compound & symmetry & case & theory & remark & result \\
\hline
V$_{2}$AuFe$_{6}$ intermetallic & P6/mmm & (0001) surface plane & ML-DFT (r2SCAN) & - & γ$_{surf}$ 2.08 J/m2 \\
42.9B$_{2}$O$_{3}$·57.1BaO glass & - & - & ML-r2SCAN+rVV10 & a learned potential made the glass & ΔE$_{form}$ -2.91 eV/atom \\
Y$_{2}$Ga$_{2}$Sn intermetallic & Cmmm & - & ML-DFT (r2SCAN) & - & predicted bandgap 0.00 eV \\
CrUOSe$_{2}$ & C2/m & - & ML-DFT (r2SCAN) & - & formation energy per atom -1.87 eV/atom \\
Ge$_{5}$In$_{3}$ & I4/mcm & - & ML-DFT (r2SCAN) & - & formation energy per atom 0.18 eV/atom \\
interface between ErSi and 4H-SiC(0001) & - & - & ML-DFT (r2SCAN) & - & interface energy 2.03 J/m2 \\
Sr2YPaN4 & P2/m & interstitial Pa & ML-hybrid DFT (HSE06) & further charges may be stable & (+/0) defect level above the top of the valence band 1.69 eV \\
interface between Tl and amorphous HfO$_{2}$ & - & - & ML-DFT (r2SCAN) & a learned potential made the glass & unrelaxed interfacial separation energy per unit area 0.29 J/m2 \\
BaAgCaF$_{7}$ (barium silver calcium fluoride) & P2$_{1}$/c & - & ML-DFT (r2SCAN) & - & shear modulus of elasticity 20.4 GPa \\
SnTeS & F$\bar{4}$3m & - & ML-DFT (r2SCAN) & - & conduction-band effective mass 0.246 mₑ \\
CoPd$_{3}$Cu intermetallic & C2/m & Co and Pd on each other's sites, charge: 0 & ML-DFT (r2SCAN) & - & formation energy of a close antisite pair 0.14 eV \\
Ba$_{3}$La$_{3}$Cu$_{3}$Si$_{2}$Te$_{12}$ & P1 & - & ML-r2SCAN+rVV10 & - & K$_{0}$ 38.0 GPa \\